# Machine-learning estimates for real and hypothetical materials

amorphous Zr73Ga27 oxide by ML-r2SCAN+rVV10 (remark: a learned potential made the glass) => formation energy E_f -3.27 eV/atom